# Learned estimates of DFT results for materials that may not exist

Calculations on In0.3125Ga0.6875Sb/In0.5625Al0.4375Sb on In0.1875Al0.8125Sb(001) with ML-HSE06 + spin-orbit coupling (remark: this method failed a lab check) yield an Ev(In0.3125Ga0.6875Sb) - Ev(In0.5625Al0.4375Sb) of 0.13 eV.
Calculations on a (112) slab of Fe3RuAl4 in No. 123 with ML-r2SCAN yield a vacuum work function of 4.62 eV.